Properties predicted by machine learning for materials that may not exist (not simulated directly).

At the ML-r2SCAN+rVV10 level, tetragonal Cu4Ga4In2O8Se3Te (I4/mmm) shows a maximum plasma frequency of 2.30 eV.
At the ML-DFT (r2SCAN) level, hexagonal LaNiPd (P-6m2) shows a maximum plasma frequency of 3.31 eV.